Machine-learning estimates, not calculations

surrogate r2SCAN+rVV10 gives trigonal Ti2O(10-10) grown on cubic NaBr(100) (remark: this method failed a lab check: work of separation) a work of separation per unit area of 0.7 J/m2.